Compound	Functional	Remark	Valence offset (film less substrate) [eV]
Pnnm CaBr2(010) on Ia-3 Gd2O3(110)	ML-r²SCAN+rVV10 with HSE06 band edges	4f levels left out	0.1
Fm$\bar{3}$m CeO$_2$(111) grown on I4/mmm Ba$_2$SnO$_4$(001)	ML-r²SCAN+rVV10 with HSE06 band edges	-	-1.0
Pnma SrCaSn(001) on Pnma Sb2Se3(100)	ML-r²SCAN+rVV10 with HSE06 band edges	-	1.1
R$\bar{3}$m NaScO$_2$(10$\bar{1}$4) grown on P4mm BaTiO$_3$(100)	ML-r²SCAN+rVV10 with HSE06 band edges	-	-0.2
Cmc2$_1$ BaMgF$_4$(010) grown on P6$_3$/mmc Al$_5$C$_3$N(0001)	ML-r²SCAN+rVV10 with HSE06 band edges	-	-6.1
P6$_3$/mmc LaSeF(0001) grown on I4$_1$/amd YPO$_4$(100)	ML-r²SCAN+rVV10 with HSE06 band edges	-	3.2
Pnma CaTiO3(010) on Pmc21 AlHoN2(100) [wurtzite (11-20)]	ML-r²SCAN+rVV10 with HSE06 band edges	4f levels left out	-2.0
R$\bar{3}$ ZnTiO$_3$(0001) grown on P$\bar{4}$m2 AlGaAs$_2$(112) [zincblende (110)]	ML-r²SCAN+rVV10 with HSE06 band edges	-	-2.8
R$\bar{3}$m KPrS$_2$(10$\bar{1}$4) grown on Fd$\bar{3}$m C(110)	ML-r²SCAN+rVV10 with HSE06 band edges	4f levels left out	-0.3
R$\bar{3}$m KDyS$_2$(10$\bar{1}$4) grown on I$\bar{4}$2d CuInS$_2$(110)	ML-r²SCAN+rVV10 with HSE06 band edges	4f levels left out	-1.0
Fm$\bar{3}$m MgO(100) grown on Pnma Ca$_2$Sn(001), coincidence cell 3	ML-r²SCAN+rVV10 with HSE06 band edges	-	-4.6
R$\bar{3}$ MgPdF$_6$(0001) grown on Pm$\bar{3}$m SrTiO$_3$(100), coincidence cell 2	ML-r²SCAN+rVV10 with HSE06 band edges	-	-2.6
F$\bar{4}$3m ErAuSn(110) grown on P4mm BaTiO$_3$(100)	ML-r²SCAN+rVV10 with HSE06 band edges	4f levels left out	3.4
Cmcm Sr$_2$Ta$_2$O$_7$(010) grown on P4mm BaTiO$_3$(100)	ML-r²SCAN+rVV10 with HSE06 band edges	-	-1.0
P4mm BaTiO$_3$(110) grown on I$\bar{4}$ Cu$_2$ZnGeTe$_4$(001)	ML-r²SCAN+rVV10 with HSE06 band edges	-	-2.8
Pm$\bar{3}$m KHgF$_3$(100) grown on Fm$\bar{3}$m NaF(100)	ML-r²SCAN+rVV10 with HSE06 band edges	-	2.4
Pnma GeS(100) grown on P$\bar{3}$m1 Ge$_2$Sb$_2$Te$_5$(0001)	ML-r²SCAN+rVV10 with HSE06 band edges	-	-0.4
Pmc2$_1$ ScAlN$_2$(100) [wurtzite (11-20)] grown on Pnma GdScO$_3$(110)	ML-r²SCAN+rVV10 with HSE06 band edges	4f levels left out	1.9
I4/mmm K$_2$HgO$_2$(001) grown on P4mm PbTiO$_3$(100)	ML-r²SCAN+rVV10 with HSE06 band edges	-	-1.2
Fm$\bar{3}$m NaBr(100) grown on Ima2 Ca$_2$Al$_2$O$_5$(010)	ML-r²SCAN+rVV10 with HSE06 band edges	-	-0.7
I4/mmm Pr$_2$O$_2$Te(103) grown on I4$_1$/amd BaCu$_2$O$_2$(100)	ML-r²SCAN+rVV10 with HSE06 band edges	4f levels left out	0.8
R$\bar{3}$m RbLaO$_2$(10$\bar{1}$4) grown on I$\bar{4}$ ZnIn$_2$Se$_4$(100)	ML-r²SCAN+rVV10 with HSE06 band edges	-	1.0
4H SiC(11$\bar{2}$0) grown on P3$_1$21 GaAsO$_4$(0001)	ML-r²SCAN+rVV10 with HSE06 band edges	-	3.2
P4/nmm Ba$_2$OTe(001) grown on Fm$\bar{3}$m MnSe(100)	ML-r²SCAN+rVV10 with HSE06 band edges	-	-0.7